Machine-learning estimates for known or invented materials:

Formula & Space group & Functional & Remark & Result \\
\hline
Hf$_{16}$In$_{6}$B$_{3}$N$_{6}$ & P2/m & ML-DFT-r2SCAN & - & formation energy -1.06 eV per atom \\
Ba$_{2}$LuRuO$_{6}$ & P2$_{1}$/c & ML-DFT-r2SCAN & - & mean electron effective mass 0.86 electron masses \\
Ti9MnCrCu10S28 & Imma & ML-DFT-PBEsol & - & resistivity at 300 K 111 μΩ cm \\
CrB-structured TaB (101)–Tl (0001) interface & - & ML-r2SCAN+rVV10 & this method failed a lab check & work of separation 1.71 J/m² \\